None of the values below was calculated or measured; each is a machine-learned estimate of what the named method would yield. Some random noise has been added.

The ML-r2SCAN functional places the segregation energy (negative when the best interface site is more stable than a site inside the semiconductor) for the iron interstitial at the plane of contact between a-Al<sub>0.6</sub>Ti<sub>0.4</sub>O<sub>1.7</sub> and Si (001) (remark: an idealized interface; a learned potential made the glass) at about -0.33 eV.
Result for the Pd/SiGe (110) heterointerface hosting the N_Si substitutional defect (remark: an idealized interface), ML-r2SCAN level, bulk-to-interface segregation energy: about -2.00 eV.
Estimated segregation energy (energy change on moving the dopant from inside the semiconductor to its most stable interface site) for one carbon atom in place of a host Si atom at an interface site in the RhBi (relaxed from COD 9008914)/Si (001) stack (remark: an idealized interface) (ML-r2SCAN): -0.2 eV.
This section concerns substitutional arsenic on the Si site at the Ti<sub>3</sub>Sb/Si (001) interface (remark: an idealized interface), whose interfacial segregation energy (energy at the preferred interface site, taking the semiconductor interior as zero) in ML-r2SCAN is -1.1 eV.
With the ML-r2SCAN functional, the segregation energy (negative when the best interface site is more stable than a site inside the semiconductor) for an interface between Y<sub>3</sub>Si<sub>5</sub> (AlB2 type with ordered vacancies) and Ge (110) containing carbon on a host lattice site (remark: an idealized interface) works out to -1.5 eV.
